Estimated by a model fitted to DFT

Formula; Theory; Remark; Work of separation [J m⁻²]
film of PdAs2(110) [Pa-3] on ThSe2(101) [Pnma]; surrogate r2SCAN+rVV10; this method failed a lab check: work of separation; 0.7
interface between Rh(001) and SiO2(001) (α-cristobalite structure); surrogate r2SCAN+rVV10; this method failed a lab check: a work of adhesion's change between two substrates; 2.2
film of FeCo(110) [Pm-3m] on Ca2SiO4(100) [Pnma]; surrogate r2SCAN+rVV10; this method failed a lab check: work of separation; 0.7
interface between Cu3Au(111) and C(110) (diamond structure); surrogate r2SCAN+rVV10; this method failed its lab check; 2.7
P4/mbm V3B2(100) on P-3m1 Ti2O(01-11); surrogate r2SCAN+rVV10; -; 4.6
film of MnGa(001) [P4/mmm] on Ti3Al(0001) [P63/mmc]; surrogate r2SCAN+rVV10; -; 4
Im-3m Nb(100) on I-42d SiO2(101); surrogate r2SCAN+rVV10; this method failed a lab check: work of separation; 2.7
film of LaMg3(110) [Fm-3m] on LiO(11-20) [P63/mmc]; surrogate r2SCAN+rVV10; this method failed a lab check: work of separation; 7.1
Im-3m Nb(110) on P-6m2 MoP(10-11); surrogate r2SCAN+rVV10; -; 4.6
film of TiGa3(112) [I4/mmm] on BiGaO3(010) [Pcca]; surrogate r2SCAN+rVV10; this method failed a lab check: work of separation; 0.6
film of BaAg2(011) [Imma] on MoB2(10-14) [R-3m]; surrogate r2SCAN+rVV10; -; 1.7
film of Ta2AlC(0001) [P63/mmc] on PdSb2(111) [Pa-3]; surrogate r2SCAN+rVV10; -; 3.5
film of TaS2(0001) [P63/mmc] on Pt2Si3(0001) [P63/mmc]; surrogate r2SCAN+rVV10; -; 1.4
film of CuTe(001) [Pmmn] on PbI2(0001) [P63mc]; surrogate r2SCAN+rVV10; this method failed a lab check: work of separation; 0.2
P4/mmm FePt(001) on P63/m Nb3Te4(10-10); surrogate r2SCAN+rVV10; -; 2.1
Im-3m Cr(111) on P63/mmc Sr(10-10); surrogate r2SCAN+rVV10; -; 1.9
film of W5Si3(110) [I4/mcm] on TiTe2(0001) [P-3m1]; surrogate r2SCAN+rVV10; -; 1.3
film of LaPb3(100) [Pm-3m] on RuAl(100) [Pm-3m]; surrogate r2SCAN+rVV10; -; 3.6
Amm2 BaTiO3(100) on Pnma BaCu2S2(100); surrogate r2SCAN+rVV10; -; 1.3
film of LaPb3(100) [Pm-3m] on WSi2(001) [I4/mmm]; surrogate r2SCAN+rVV10; -; 2.1
interface between Rh(001) and AlN(10−10) (wurtzite type); surrogate r2SCAN+rVV10; this method failed its lab check; 3.3
film of YZn(100) [Pm-3m] on PbClF(001) [P4/nmm]; surrogate r2SCAN+rVV10; this method failed a lab check: work of separation; 1.5
interface between La(111) and NiSi2(111) (fluorite type); surrogate r2SCAN+rVV10; this method has passed no lab check, and failed one on pairs that react; 2.8
R-3m MoB2(10-11) on F-43m AlSb(110); surrogate r2SCAN+rVV10; this method failed a lab check: work of separation; 2.1
film of Pd(110) [Fm-3m] on Pd7Se2(001) [P21/c]; surrogate r2SCAN+rVV10; -; 2.9
interface between Pt(001) and B-terminated TiB2(0001) (aluminium diboride type); surrogate r2SCAN+rVV10; this method has passed no lab check, and failed one on pairs that react; 5.1
film of Li3N(10-10) [P6/mmm] on YCuS2(101) [Pnma]; surrogate r2SCAN+rVV10; -; 1.1
interface between Al(001) and NbN(110) (rock salt type); surrogate r2SCAN+rVV10; this method has passed no lab check, and failed one on pairs that react; 2.9
film of Cr(100) [Im-3m] on TlCl(100) [Pm-3m]; surrogate r2SCAN+rVV10; this method failed a lab check: work of separation; 0.4
P42/mnm TaO2(110) on Fm-3m Pd(111); surrogate r2SCAN+rVV10; -; 2.1
film of YSi2(001) [I41/amd] on SrUO4(01-12) [R-3m]; surrogate r2SCAN+rVV10; this method failed a lab check: work of separation; 1.3
film of Pt2Si(101) [I4/mmm] on BeS(100) [F-43m]; surrogate r2SCAN+rVV10; this method failed a lab check: work of separation; 1.3